Properties predicted by machine learning (not simulated directly)

DyNd3O6 (R-3) | ML-r²SCAN shifted to the HSE06 gap | absorption threshold for vertical transitions at α = 10 μm⁻¹: 6.22 eV